About these data: all values are estimated by a machine-learned model of the named method and are neither calculated nor measured. Some random noise has been added.

The value we adopt for the estimated HSE06 pair binding energy (neutral charge states, negative if unbound) of As occupying one Ge site as a nearest neighbour of a single Co interstitial in germanium is about 0.7 eV.
For reference, the estimated HSE06 full dissociation energy (cost of separating the cluster into a vacancy and individual dopants, all neutral) for the SeZn2V complex in Ge (Fd-3m) is about 4.51 eV.
When one Cr atom in an interstitial position and substitutional Sb on the Si site in adjacent positions in the SiGe, ordered as zinc blende (the real alloy is random) lattice is treated with estimated HSE06, the pair binding energy (energy of the isolated neutral defects minus that of the neutral pair) is 0.1 eV.
The estimated HSE06 functional places the pairwise binding energy for interstitial B and the Pd_i defect in adjacent positions in the Ge (Fd-3m) lattice (remark: all defects neutral) at 1.52 eV.
Going by estimated HSE06, the pairing energy (isolated neutral defects minus neutral pair, positive if bound) for a single Al interstitial and substitutional Zn on the Ge site side by side in Ge (Fd-3m) should be 1.9 eV.
For SiGe, ordered as zinc blende (the real alloy is random) with interstitial F sitting right next to the Cd_Si substitutional defect, the association energy (energy released on pairing, with all species neutral) expected from estimated HSE06 is about 0.8 eV.
Applied to interstitial Mn attached to the vacancy-dopant cluster C3V in silicon, estimated HSE06 gives the incremental binding energy (separate cluster and interstitial minus the combined complex, all neutral) as about 3.1 eV.
The predicted pair binding strength (energy by which the neutral pair lies below its separate neutral constituents) for a complex of the Ru_Si substitutional defect and Se substituting for Ge at nearest-neighbour separation in SiGe (F-43m), using estimated HSE06, is 1.98 eV.
Result for interstitial O and the N-on-Si substitution in adjacent positions in the SiGe lattice, estimated HSE06 level, neutral binding energy (referenced to the two isolated neutral defects, positive if pairing is favoured): about 1.1 eV.
